| Crystal | Space group | Case | Functional | Remark | Result |
|---|---|---|---|---|---|
| amorphous B-Al-O-N (cation ratio B:Al = 85:15, N/(N+O) = 0.14) | - | - | ML-r2SCAN+rVV10 | a learned potential made the glass | mass density (ρ) 2.0 g/cm^3 |
| GeP₂ | Pnma, #62 | - | ML-hybrid DFT (HSE06) | - | optical permittivity ε_opt 9 |
| S-terminated 211 MAX-structured Ti₂SC(0001)/Li(110) interface | - | - | ML-r2SCAN+rVV10 | this method failed a lab check | work of separation 2.4 J m-2 |
| C₄H₈VS₅ | Pna2₁, #33 | - | ML-r2SCAN+U+rVV10 | - | m_e* 14 m₀ |
| Cs2Zr7DyI18 | R-3 | - | ML-r2SCAN+rVV10 | 4f levels left out | estimated band gap 0.3 eV |
| face-centered cubic Ag | - | dilute Hf impurity | ML-DFT (r2SCAN) | - | ΔH_sol (elemental solute reference) 0.5 eV |
| amorphous Ge–Sb–Te (30 at.% Ge, 21 at.% Sb and 49 at.% Te) | - | - | ML-r2SCAN+D3 | a learned potential made the glass | formation energy 0.0 eV atom⁻¹ |
| Cd₇Cs₂Se₃S₅ | Pmm2, #25 | - | ML-DFT (r2SCAN) | - | m_e* 0.21 m₀ |
| Rb2H2Te | C2/c | - | ML-r2SCAN+rVV10 | - | effective mass of a hole (m*_h) 4 m₀ |
| ZnCa₂TeS₆ | Fm3̄m, #225 | - | ML-hybrid DFT (HSE06) | without LO-TO splitting | ω_max(Γ) 376 cm-1 |
| Ni₂MgAs₂ | P4/nmm, #129 | (111) face | ML-BEEF-vdW, on RPBE's structures | - | ΔE_ads of N* (DFT, BEEF-vdW) 0.8 eV |
| W | Pm3̄n, #223 | dilute Si impurity | ML-DFT (r2SCAN) | - | ΔH_sol (elemental solute reference) 0.2 eV |
| Mn₃V₂Nb | P4/mmm, #123 | - | ML-hybrid DFT (HSE06) | - | estimated band gap 0.0 eV |
| SnCu₂CaO₄ | C2/m, #12 | - | ML-DFT (r2SCAN) | - | estimated band gap 1.1 eV |
| Te₂O₅(101̄) [P2₁]/Ag₃PSe₄(010) [Pmn2₁] | - | - | ML-r2SCAN+rVV10 with HSE06 band edges | - | valence band offset E_v(Te₂O₅) − E_v(Ag₃PSe₄) -2.4 eV |
| NiBi₂SiS₆ | P1̄, #2 | - | ML-DFT (r2SCAN) | - | B_0 32 GPa |